Rough figures, taken from calculations and perturbed at random

α-Al2O3 in R-3c, no. 167, Si–C defect pair (SiAl–CO) by approximate HSE06 => E(2+/+) - E_VBM 2.87 eV
AsGa, Te–Si defect pair (TeAs–SiGa) by approximate HSE06 => E(2+/0) - E_VBM 0.88 eV